Neural-network predictions for possibly hypothetical materials (not first-principles results)

1. SiSeF8 (P1): ML-r2SCAN meta-GGA E_b (electron polaron) 367 meV
2. PbGd2HgO5 (P4/mbm): ML-r2SCAN meta-GGA E_b (electron polaron) 111 meV